{"compound": "Si0.09375Ge0.90625/In0.3125Al0.0625Ga0.625P interface, (001) orientation, at the in-plane lattice constant of Si0.5Ge0.5", "method": "ML-HSE06 + SOC", "remark": "this method failed a lab check", "conduction band offset E_c(In0.3125Al0.0625Ga0.625P) − E_c(Si0.09375Ge0.90625) [eV]": 0.16}
{"compound": "In0.625Al0.1875Ga0.1875P/GaP0.5Sb0.5 on Ge(001)", "method": "ML-HSE06 + SOC", "remark": "this method failed a lab check", "conduction band offset E_c(GaP0.5Sb0.5) − E_c(In0.625Al0.1875Ga0.1875P) [eV]": 0.17}
{"compound": "GaAs0.125P0.5625Sb0.3125/ZnS0.6875Se0.125Te0.1875 interface, (001) orientation, at the in-plane lattice constant of In0.0625Al0.9375As", "method": "ML-HSE06 + SOC", "remark": "this method failed a lab check", "conduction band offset E_c(ZnS0.6875Se0.125Te0.1875) − E_c(GaAs0.125P0.5625Sb0.3125) [eV]": -0.15}
{"compound": "GaSb/In0.5Al0.5As0.4375Sb0.5625 on In0.65Ga0.35As(001)", "method": "ML-HSE06 + SOC", "remark": "this method failed a lab check", "conduction band offset E_c(In0.5Al0.5As0.4375Sb0.5625) − E_c(GaSb) [eV]": -0.09}
{"compound": "In0.375Al0.625P/Al0.5Ga0.5As interface, (001) orientation, at the in-plane lattice constant of AlAs0.4375P0.5625", "method": "ML-HSE06 + SOC", "remark": "this method failed a lab check", "conduction band offset E_c(Al0.5Ga0.5As) − E_c(In0.375Al0.625P) [eV]": 0.27}
{"compound": "GaP0.625Sb0.375/Al0.1875Ga0.8125As0.8125P0.1875 interface, (001) orientation, at the in-plane lattice constant of GaAs", "method": "ML-HSE06 + SOC", "remark": "this method failed a lab check", "conduction band offset E_c(Al0.1875Ga0.8125As0.8125P0.1875) − E_c(GaP0.625Sb0.375) [eV]": -0.14}
{"compound": "Al0.4375Ga0.5625As0.375P0.625/In0.6875Al0.3125As0.25P0.75 interface, (110) orientation, at the in-plane lattice constant of Al0.75Ga0.25As", "method": "ML-HSE06 + SOC", "remark": "this method failed a lab check", "conduction band offset E_c(In0.6875Al0.3125As0.25P0.75) − E_c(Al0.4375Ga0.5625As0.375P0.625) [eV]": -0.07}
{"compound": "In0.125Al0.875As0.125P0.875/Al0.875Ga0.125As interface, (110) orientation, at the in-plane lattice constant of GaAs", "method": "ML-HSE06 + SOC", "remark": "this method failed a lab check", "conduction band offset E_c(Al0.875Ga0.125As) − E_c(In0.125Al0.875As0.125P0.875) [eV]": 0.23}
{"compound": "In0.125Al0.6875Ga0.1875N/Mg0.1875Zn0.8125O interface, (10−10) orientation, at the in-plane lattice constant of ZnO", "method": "ML-HSE06 + SOC", "remark": "this method failed a lab check", "conduction band offset E_c(Mg0.1875Zn0.8125O) − E_c(In0.125Al0.6875Ga0.1875N) [eV]": -0.43}
{"compound": "Mg0.3125Zn0.6875O/Al0.5625Ga0.4375N interface, (0001) orientation, at the in-plane lattice constant of Mg0.1875Zn0.8125O", "method": "ML-HSE06 + SOC", "remark": "this method failed a lab check", "conduction band offset E_c(Al0.5625Ga0.4375N) − E_c(Mg0.3125Zn0.6875O) [eV]": 0.54}
{"compound": "In0.8125Al0.125Ga0.0625As/In0.1875Al0.75Ga0.0625As0.25Sb0.75 interface, (001) orientation, at the in-plane lattice constant of GaSb", "method": "ML-HSE06 + SOC", "remark": "this method failed a lab check", "conduction band offset E_c(In0.1875Al0.75Ga0.0625As0.25Sb0.75) − E_c(In0.8125Al0.125Ga0.0625As) [eV]": 1.20}
{"compound": "AlAs0.625P0.375/Ge on GaAs(001)", "method": "ML-HSE06 + SOC", "remark": "this method failed a lab check", "conduction band offset E_c(Ge) − E_c(AlAs0.625P0.375) [eV]": 0.19}
{"compound": "GaAs/Al0.1875Ga0.8125As interface, (110) orientation, at the in-plane lattice constant of AlAs0.5625Sb0.4375", "method": "ML-HSE06 + SOC", "remark": "this method failed a lab check", "conduction band offset E_c(Al0.1875Ga0.8125As) − E_c(GaAs) [eV]": 0.15}
{"compound": "Hg0.125Mg0.875Se0.625Te0.375/Al0.375Ga0.625As0.875Sb0.125 on ZnSe0.25Te0.75(001)", "method": "ML-HSE06 + SOC", "remark": "this method failed a lab check", "conduction band offset E_c(Al0.375Ga0.625As0.875Sb0.125) − E_c(Hg0.125Mg0.875Se0.625Te0.375) [eV]": -0.23}
{"compound": "In0.8125Al0.1875P0.875Sb0.125/In0.125Ga0.875As0.625Sb0.375 on GaSb(001)", "method": "ML-HSE06 + SOC", "remark": "this method failed a lab check", "conduction band offset E_c(In0.125Ga0.875As0.625Sb0.375) − E_c(In0.8125Al0.1875P0.875Sb0.125) [eV]": -0.28}
{"compound": "AlSb/In0.3125Ga0.6875As0.5Sb0.5 on GaSb(001)", "method": "ML-HSE06 + SOC", "remark": "this method failed a lab check", "conduction band offset E_c(In0.3125Ga0.6875As0.5Sb0.5) − E_c(AlSb) [eV]": -0.98}
{"compound": "InAs0.1875P0.8125/In0.5Al0.5As0.5P0.5 interface, (001) orientation, at the in-plane lattice constant of GaSb", "method": "ML-HSE06 + SOC", "remark": "this method failed a lab check", "conduction band offset E_c(In0.5Al0.5As0.5P0.5) − E_c(InAs0.1875P0.8125) [eV]": 0.46}
{"compound": "In0.125Al0.625Ga0.25As0.25Sb0.75/InAs interface, (001) orientation, at the in-plane lattice constant of AlAs", "method": "ML-HSE06 + SOC", "remark": "this method failed a lab check", "conduction band offset E_c(InAs) − E_c(In0.125Al0.625Ga0.25As0.25Sb0.75) [eV]": -0.76}
{"compound": "Al0.375Ga0.625Sb/In0.125Al0.875As0.375Sb0.625 interface, (110) orientation, at the in-plane lattice constant of GaSb", "method": "ML-HSE06 + SOC", "remark": "this method failed a lab check", "conduction band offset E_c(In0.125Al0.875As0.375Sb0.625) − E_c(Al0.375Ga0.625Sb) [eV]": 0.04}
{"compound": "ZnS0.125Se0.375Te0.5/Al0.5625Ga0.4375As0.6875P0.3125 on InP(110)", "method": "ML-HSE06 + SOC", "remark": "this method failed a lab check", "conduction band offset E_c(Al0.5625Ga0.4375As0.6875P0.3125) − E_c(ZnS0.125Se0.375Te0.5) [eV]": -0.17}
{"compound": "In0.6875Al0.3125As/ZnS0.1875Te0.8125 on In0.875Al0.125As(110)", "method": "ML-HSE06 + SOC", "remark": "this method failed a lab check", "conduction band offset E_c(ZnS0.1875Te0.8125) − E_c(In0.6875Al0.3125As) [eV]": 0.81}
{"compound": "InAs0.6875Sb0.3125/Zn0.5Cd0.5Se0.5625Te0.4375 on InP(001)", "method": "ML-HSE06 + SOC", "remark": "this method failed a lab check", "conduction band offset E_c(Zn0.5Cd0.5Se0.5625Te0.4375) − E_c(InAs0.6875Sb0.3125) [eV]": 0.58}
{"compound": "In0.875Ga0.125As/In0.4375Al0.5Ga0.0625As0.25Sb0.75 interface, (110) orientation, at the in-plane lattice constant of InP", "method": "ML-HSE06 + SOC", "remark": "this method failed a lab check", "conduction band offset E_c(In0.4375Al0.5Ga0.0625As0.25Sb0.75) − E_c(In0.875Ga0.125As) [eV]": 0.81}
{"compound": "Al0.625Ga0.375As0.4375Sb0.5625/Al0.6875Ga0.3125As interface, (001) orientation, at the in-plane lattice constant of InP", "method": "ML-HSE06 + SOC", "remark": "this method failed a lab check", "conduction band offset E_c(Al0.6875Ga0.3125As) − E_c(Al0.625Ga0.375As0.4375Sb0.5625) [eV]": -0.34}